Estimates only: a machine-learned model predicted what each named method would give, and no value below is a calculation or measurement. Some random noise has been added.

For reference, the ML-estimated HSE06 binding energy (neutral pair from neutral constituents, > 0 is attractive) for the Sb–Pt complex (Sb_Ga–Pt_i) in GaAs is about 0.7 eV.
If ML-estimated HSE06 is used for scandium on the Te sublattice immediately neighbouring a vacancy on the Mo sublattice in monolayer MoTe$_{2}$, the resulting binding energy (neutral pair relative to its separate neutral parts, positive if bound) is 3.14 eV.
Q: What is the ML-estimated HSE06 binding energy of the complex (positive means attraction) for neutral pair from neutral constituents for a pair made of In at the Ga position and Si at the Ga position in GaAs? A: 0.67 eV.
Density functional theory with ML-estimated HSE06 puts the stepwise interstitial binding energy for the Zr_i defect held at a cluster of four As substituted next to a vacancy in diamond cubic Si (remark: all defects neutral) at 1.47 eV.
According to ML-estimated r2SCAN, the segregation energy (minimum dopant energy over interface sites minus its energy within the semiconductor) for one nitrogen atom in place of a host Si atom at the interface of Pt$_{2}$Si (ThH2 type) on Si(110) (remark: an idealized interface) equals -1.8 eV.
Based on ML-estimated r2SCAN, the relaxed adhesion energy (work per area to split the interface, minimized over which surface keeps the impurity) for Ag(111) bonded to RuO$_{2}$(101) (rutile type) with 1.2e15 atoms/cm² of boron in between (remark: not checked against measurements) is estimated at 0.91 J/m2.
The table lists the ML-estimated HSE06 binding energy (positive if they attract) (between neutral defects) for Hf on La's site next to interstitial Co in hexagonal La2O3 (P-3m1) as about 1.4 eV.
Entry for the Cu_i defect at the Si(100) face beneath a layer of Pd (remark: an idealized interface): ML-estimated r2SCAN segregation energy (dopant energy at the best interface site minus that inside the semiconductor) = about -1.3 eV.
ML-estimated r2SCAN | chromium at an interstitial site at the junction of PdCu$_{3}$ and Si(110) (remark: an idealized interface) | segregation energy (energy change on moving the dopant from inside the semiconductor to its most stable interface site) | about -1.9 eV
The segregation energy (final minus initial energy as the dopant leaves the semiconductor interior for the best interface site) that ML-estimated r2SCAN assigns to a single zinc atom replacing Ge at the buried interface of W-covered Ge(110) (remark: an idealized interface) is -0.7 eV.
The binding energy of the complex (positive = bound) for neutral defects that ML-estimated HSE06 assigns to the complex formed by a copper interstitial defect and a silver substitutional on titanium (Cuᵢ–Ag_Ti) in rutile TiO₂ (P4₂/mnm, no. 136) is 3.2 eV.
The value we adopt for the ML-estimated HSE06 pair binding energy (positive if bound) for neutral defects of the W–Li complex (Wᵢ–Liᵢ) in Ge is 0.7 eV.
Our ML-estimated r2SCAN estimate of the separation energy per unit area (after relaxation, impurity kept on the side that minimizes the energy) for Rh(111) on LiNbO$_{3}$(11$\bar{2}$0) (lithium niobate type) with magnesium at a dose of 8.2e14 cm^-2 between them (remark: not checked against measurements) is 1.29 J/m2.
Question: For the aluminum–copper complex (Al_{i}–Cu_{i}) in α-stannous oxide (P4/nmm), what is the binding energy of the complex (positive if bound) for neutral defects in ML-estimated HSE06? Answer: about 0.3 eV.
For the binding energy (positive if they attract) (between neutral defects) of As substituting for In adjacent to H substituting for O in cubic diindium trioxide, ML-estimated HSE06 yields 1.5 eV.
The entry for CuZn on Si(111) with the zinc interstitial at the interface (remark: an idealized interface) records the ML-estimated r2SCAN energy of segregation (dopant at the optimal interface site minus dopant in the semiconductor) as -1.5 eV.
ML-estimated HSE06 neutral complex binding energy for the bismuth-on-Mo substitution as a nearest neighbour of one bromine atom in place of a host Se atom in monolayer MoSe$_{2}$: 2.0 eV.
